Wherever a method is named below, the value is a machine-learned estimate of what it would give, not a calculation or measurement. Some random noise has been added.

We report the ML-estimated HSE06 hybrid DFT binding energy for MoS2 monolayer with an adsorbed manganese atom sitting right next to an adsorbed copper atom (remark: all defects neutral) as about 1.6 eV.
In the case of the sodium interstitial sitting between the Ta2Ni film and the Si(100) surface (remark: an idealized interface), the dopant segregation energy (best interface site relative to the semiconductor interior, negative if the interface is preferred) from ML-estimated r2SCAN meta-GGA is about -1.2 eV.
Q: What is the ML-estimated HSE06 hybrid DFT pairing energy (energy cost of separating the pair) for neutral defects for F at the O position paired with W at the Ti position in rutile (titania)? A: 2.21 eV.
Within ML-estimated r2SCAN meta-GGA, the relaxed adhesion energy (work per area to split the interface, minimized over which surface keeps the impurity) for a layer of Ca(111) on a substrate of N-terminated Ta2N(11-21) with boron at a coverage of 1.75 ML sandwiched between them (remark: not checked against measurements) comes to 1.8 J/m^2.
The ML-estimated HSE06 hybrid DFT value of the complex binding energy (isolated defects minus complex) for neutral pair from neutral constituents for a substitutional In atom next to a C interstitial defect (In_Ge–C_i) in diamond-cubic germanium is 0.7 eV.
The ML-estimated HSE06 hybrid DFT result for the pairing energy (neutral defects, positive = bound) of P on Si's site next to interstitial B in zinc-blende SiGe (F-43m, an ordered alloy) is 1.65 eV.
Method: ML-estimated r2SCAN meta-GGA; property: best-site segregation energy; structure: a substitutional tellurium atom located at the SiGe(110)/V5Si3 (relaxed from COD 1539602) boundary (remark: an idealized interface); value: -1.9 eV.
Going by ML-estimated HSE06 hybrid DFT, the E$_{bind}$ (neutral pair from neutral constituents, isolated defects minus complex) for the Sb$_{\mathrm{W}}$-Mg$_{\mathrm{W}}$ associate in 2H-tungsten(IV) selenide should be 0.9 eV.
For the Gd/SiGe(110) interface with interstitial ruthenium (remark: an idealized interface), we find the ML-estimated r2SCAN meta-GGA segregation energy per atom (most stable interface position minus a position inside the semiconductor) to be -4.9 eV.
Result for the Ir(001)/LiYF4(112) interface with fluorine at 7.5 atoms per nm² (remark: this method failed a lab check: a work of adhesion's change between two substrates), ML-estimated r²SCAN+rVV10 level, relaxed work of adhesion: 0.8 J/m^2.
In this work, the segregation energy per atom (most stable interface position minus a position inside the semiconductor) for a substitutional nitrogen atom sitting between the LaGe film and the Si(110) surface (remark: an idealized interface) at the ML-estimated r2SCAN meta-GGA level is -3.8 eV.
